Predictions of a model fitted to DFT for materials that may not exist

ML-DFT-HSE06 gives monoclinic CaHf(PO4)2 in C2/m a predicted least direct gap of 6.5 eV.
ML-DFT-r2SCAN gives Ba9ZnIn3Pd2 in Pm a states at the Fermi level of 0.64 per eV per atom.
ML-DFT-r2SCAN predicts that tetragonal Zr2Cd7 in I-42d has an elastic constant (C33) of 113 GPa.
ML-DFT-r2SCAN gives tetragonal Ni6GaZn in P4/mmm an interband ε2 (1 eV) of 54.
ML-r²SCAN+SOC predicts that monoclinic CaGaNbO5 in C2/c has a valence spin splitting coefficient α of 0.000 eV Å.
ML-r²SCAN+rVV10 shifted to the HSE06 gap gives monoclinic AgCrO4 in C2/m an onset of direct absorption at 10 per μm of 1.7 eV.
ML-DFT-r2SCAN gives monoclinic europium(II) thiosilicate (Eu2SiS4) in P2_1/m a log moment slope with log volume of 0.0.
ML-DFT-HSE06 predicts that Cd_Ag in monoclinic Ag2Al2SeS3 in C2 (remark: further charges may be stable) has a transition level below conduction band (+1/0) of 0.1 eV.
ML-DFT-r2SCAN gives GdCo9Si4 in I4/mcm a states at Fermi level of 0.37 per eV per atom.
ML-r²SCAN+rVV10 shifted to the HSE06 gap gives tetragonal LiYP2S6 in I4mm an onset of direct absorption at 1 per μm of 3.7 eV.
ML-r²SCAN+rVV10 and r²SCAN predicts that CsRbGeTe3 in P1 has an electron Frohlich coupling of 2.3.
ML-r²SCAN+rVV10 with HSE06 band edges predicts that Pm-3m ScAl3(100) on Cm AlGa3N4(010) [wurtzite (11-20)] (remark: this method failed a lab check) has a hole barrier of 2.5 eV.